formula, symmetry, theory, result
InMgCsCl6, P312, ML-r2SCAN+rVV10, in-plane electron effective mass m*ab 0.87 m_e
Zr8In3Fe4Bi, P-62m, ML-r2SCAN meta-GGA, C_abs/V of a small sphere in water (400–700 nm) 13.0 μm²/μm³
OsSr3Ba2SO12, C2/m, ML-DD-r2SCANH with spin-orbit coupling, difference between the lowest direct and fundamental band gaps (E_dir − Eg) in DD-r2SCANH 0.043 eV
MnRb3K3Cl8, R-3m, ML-r2SCAN+U+rVV10, μ0M 0.139 T